Machine-learning estimates, not calculations

formula  symmetry  case  method  remark  result
HfZrO4  Pc  1NN complex of Cu on the Hf sublattice with one K atom in an interstitial position, an ordered alloy  estimated HSE06  shallow levels aren't counted  thermodynamic -1/-2 level above the valence band 2.62 eV
zircon, ZrSiO4  -  Al on Zr's site next to Nb on Zr's site  surrogate HSE06  shallow levels aren't counted  thermodynamic charge transition level (0/-1) from the valence band 4.14 eV
alpha-SnO  P4/nmm  C substituting for Sn directly beside Fe on the Sn sublattice  estimated HSE06  shallow levels aren't counted  thermodynamic +2/+1 level above the valence band 0.17 eV
monoclinic ZrO2  -  nearest-neighbour pair of the Ta_Zr substitutional defect and substitutional As on the O site  estimated HSE06  shallow levels aren't counted  ε(+3/+2) referenced to the valence band edge 2.02 eV
anatase TiO2  -  S_O-Si_Ti pair  estimated HSE06  shallow levels aren't counted  transition level for +2/0 relative to the VBM 2.36 eV
baddeleyite-type HfO2  -  Cu interstitial directly beside Li at an interstitial site  estimated HSE06  shallow levels aren't counted  ε(+3/+2) above the valence band maximum 2.11 eV
rhombohedral LaAlO3  -  interstitial Cl next to interstitial N  surrogate HSE06  shallow levels aren't counted  thermodynamic +1/0 level above the valence band 2.29 eV
rutile SnO2  -  Ba in place of one Sn atom paired with Ga replacing an O atom  ML-predicted HSE06  shallow levels aren't counted  +4/+3 level, VBM-referenced 0.6 eV
4H-SiC  P63mc  first-neighbour pair formed by an extra Co atom between lattice sites and the H interstitial  ML-estimated HSE06  shallow levels aren't counted  0/-1 thermodynamic level (from VBM) 3.09 eV
crystalline InGaZnO4, with Ga and Zn ordered in rows  -  S_O-V_O complex  ML-estimated HSE06  shallow levels aren't counted  transition level above valence band (+4/+2) 0.63 eV
Si-I  -  vanadium interstitial defect complexed with a vanadium interstitial defect  ML-estimated HSE06  shallow levels aren't counted  transition level above valence band (+2/+1) 0.42 eV
B4 ZnO  -  Cl on O's site next to K on Zn's site  surrogate HSE06  shallow levels aren't counted  transition level above valence band (+1/0) 0 eV